We used a machine-learned model to estimate what the named method would give for every value below; these are not calculations or measurements. Some random noise has been added.

For a barium–chlorine defect pair (Ba$_\text{Si}$–Cl$_\text{i}$) in Si, estimated DFT-HSE06 gives the binding energy (positive if they attract) (between neutral defects) as about 2.51 eV.
If you need the pairing energy (neutral pair from neutral constituents, positive if bound) for the Li-Sc pair (Li_{i}–Sc_{Si}) in Si-I, estimated DFT-HSE06 gives about 1.5 eV.
In the estimated DFT-HSE06 description of a monovacancy with three S and one Bi substituted in its first shell in diamond-cubic germanium, the total binding energy (energy released on assembling the neutral cluster from isolated neutral defects) is about 7.87 eV.
Based on estimated DFT-HSE06, the capture energy (drop in energy on adding one neutral interstitial to the neutral cluster) for the SiV complex in Ge after capturing a single Pd interstitial is estimated at 3.9 eV.
The estimated DFT-HSE06 prediction for the association energy (neutral defects, isolated defects minus complex) of Ta on Ge's site next to interstitial Ag in diamond-cubic Ge (Fd-3m) is 1.0 eV.
Applied to the boron-gallium pair (B_i–Ga_Ge) in zinc blende SiGe (ordered alloy structure), estimated DFT-HSE06 gives the E_bind (neutral pair from neutral constituents, energy cost of separating the pair) as about 1.3 eV.
